Surrogate-model predictions

Formula  System  Method  Result
MoS2  -1 state of mobile interstitial Sb, bulk 2H  ML-predicted HSE06  migration barrier 0.91 eV
4H-SiC  one Na atom in an interstitial position as a nearest neighbour of Ge on the Si sublattice  estimated HSE06  charge-neutral pair binding energy 0.09 eV